Estimated by a model fitted to DFT

When a cubic Li(110)/rhombohedral LiTaO3(11-20) junction is calculated with estimated r2SCAN+rVV10 (remark: this method failed a lab check: work of separation), the work of separation is 1.7 J/m².

When P63/mmc NiSb(0001) on Cmcm Pd3Te2(110) is calculated with estimated r2SCAN+rVV10, the work of separation is 2.6 J/m².

We ran estimated r2SCAN+rVV10 on P21/c MoO2(100) on P63/mmc V2GaC(0001) and found that its work of separation is 3.7 J/m².

We ran estimated r2SCAN+rVV10 on In(101) bonded to PbO(001) (remark: this method failed a lab check: a work of adhesion's change between two substrates) and found that its work of separation is 0.4 J/m².

When a rhombohedral GaGeTe(0001)/cubic GeTe(111) junction is calculated with estimated r2SCAN+rVV10, the work of separation is 0.4 J/m².

We ran estimated r2SCAN+rVV10 on a trigonal V6C5(0001)/trigonal HfSe2(0001) junction (remark: this method failed a lab check: work of separation) and found that its work of separation is 0.3 J/m².

We ran estimated r2SCAN+rVV10 on a cubic NdMg2(100)/hexagonal NbN(10-12) junction and found that its work of separation is 3.6 J/m².

We ran estimated r2SCAN+rVV10 on a cubic Au(110)/cubic CdSe(110) junction (remark: this method failed a lab check: work of separation) and found that its work of separation is 1 J/m².

We ran estimated r2SCAN+rVV10 on a cubic CoSi(111)/cubic BP(111)A junction (remark: this method failed a lab check: work of separation) and found that its work of separation is 3.4 J/m².

We ran estimated r2SCAN+rVV10 on a trigonal BaSb2O6(10-12)/orthorhombic CsS(101) junction and found that its work of separation is 0.6 J/m².

When Pm-3m Sc3InN(100) on P4/mbm Nb3Si2(100) is calculated with estimated r2SCAN+rVV10, the work of separation is 3.1 J/m².

When a monoclinic PbTi3O7(100)/cubic Si(110) junction is calculated with estimated r2SCAN+rVV10, the work of separation is 1.5 J/m².

We ran estimated r2SCAN+rVV10 on Im-3m Ra(110) on P63/mmc AuSn(10-11) and found that its work of separation is 1.8 J/m².

When a hexagonal Nb5N6(0001)/hexagonal NbSe2(0001) junction is calculated with estimated r2SCAN+rVV10, the work of separation is 2.2 J/m².

We ran estimated r2SCAN+rVV10 on Pmmn RuB2(110) on Pm-3m ZrRh3(110) and found that its work of separation is 4.8 J/m².

When a hexagonal Sr(0001)/hexagonal Ti5Si3(0001) junction is calculated with estimated r2SCAN+rVV10, the work of separation is 2 J/m².

When P63/mmc Sr(0001) on C2221 Y3TaO7(110) is calculated with estimated r2SCAN+rVV10 (remark: this method failed a lab check: work of separation), the work of separation is 1 J/m².

When a cubic Pd(110)/cubic LiI(100) junction is calculated with estimated r2SCAN+rVV10 (remark: this method failed a lab check: work of separation), the work of separation is 1.1 J/m².

When a trigonal HfS2(0001)/cubic ZnSe2(100) junction is calculated with estimated r2SCAN+rVV10, the work of separation is 0.3 J/m².

When Fd-3m ZrW2(100) on Pmn21 TaIrTe4(001) is calculated with estimated r2SCAN+rVV10, the work of separation is 1.8 J/m².

When a cubic Co(110)/rhombohedral Bi4Se3(0001) junction is calculated with estimated r2SCAN+rVV10, the work of separation is 1.9 J/m².

We ran estimated r2SCAN+rVV10 on P63/mmc V2GaC(0001) on P6/mmm CoSn(20-21) and found that its work of separation is 4.2 J/m².

When Mg(0001) bonded to SrO-terminated SrTiO3(001) is calculated with estimated r2SCAN+rVV10 (remark: this method failed a lab check: a work of adhesion's change between two substrates), the work of separation is 0.7 J/m².

When an orthorhombic CuSe2(010)/orthorhombic Te2SO7(010) junction is calculated with estimated r2SCAN+rVV10 (remark: this method failed a lab check: work of separation), the work of separation is 0.1 J/m².